# Machine-learning estimates for materials that may not exist (not first-principles results)

Formula, Space group, Case, Method, Remark, Result
La6O12Tc, "R-3, No. 148", -, ML-DFT-r2SCAN, -, estimated E_gap 0.42 eV
CoNbNiSi2Zr, "Pmn2_1, No. 31", -, ML-DFT-r2SCAN, -, B0 196 GPa
Ba4OP2 (001), "Cmce, No. 64", from the bulk band edges, ML-DFT-HSE06, -, E_vac − E_VBM 2.73 eV
amorphous Al0.55Si0.45O1.233N0.328, -, -, ML-DFT-r2SCAN, a learned potential made the glass, energy of formation (E_form) -2.57 eV atom⁻¹